ML-r²SCAN+rVV10 shifted to the HSE06 gap gives F₃H₅Li₄O₃ in C2 a birefringence at long wavelengths of 0.03.
ML-r²SCAN+rVV10 predicts that thorium mononitride (100) [Fm3̄m] grown on RbHoSe₂(101̄4) [R3̄m] has an interface dipole of 0.1 eV.
ML-r²SCAN predicts that Au₄La₃Y₄ in Immm has a mean interband ε2 from 800 to 2500 nm of 38.
ML-GW (G0W0@r²SCAN) predicts that B₆O₁₂SeZn₄ in I4̄3m has an estimated least direct gap with spin-orbit coupling of 7.3 eV.
ML-r²SCAN predicts that CrNNiTi₂ in P4/mmm has a mean interband ε2 from 800 to 2500 nm of 30.
ML-r²SCAN predicts that InCrSF2 in P4/mmm has a least unscreened plasma energy over polarisations of 3.0 eV.
ML-r²SCAN predicts that Pt₇Sr₃Zn₂ in R3̄m has an interband ε2 (0.75 eV) of 42.
ML-r²SCAN predicts that AgBa₆Ir₂ in C2/m has a states at the Fermi level of 0.62 per eV per atom.
ML-r²SCAN predicts that Au₆Co₂Ga₉Y₁₃ in P3̄m1 has a unscreened plasma energy of free electrons of 2.0 eV.
ML-r²SCAN gives In₄RhSrTe₂ in R3̄m a permittivity at 633 nm (ε2) of 15.
ML-r²SCAN+U predicts that BaY2GeO6 in R3 has a density of 5.6 g/cm³.
ML-r²SCAN with HSE06 band edges gives N on O's site in Nb2O5 in C2/c (in the growth that favours it most) (remark: further charges may be stable) a formation energy with Fermi level at valence band top (charge +2) of -1.3 eV.
ML-r²SCAN+U predicts that CuF₂FeO₄Ta in Pna2₁ has a largest atomic moment of 4 μB.
ML-r²SCAN gives Ba₂Ir₃O₁₂Sn in C2 a volume of 14 Å³/atom.
ML-r²SCAN predicts that Fe₂Ni₃Sc₃Si in Ibam has an elastic constant (C12) of 92 GPa.
ML-r²SCAN+rVV10 gives K₂Pt(110) [Fm3̄m] grown on hafnium oxide (100) [P4₂/nmc] an interface dipole of -1.4 eV.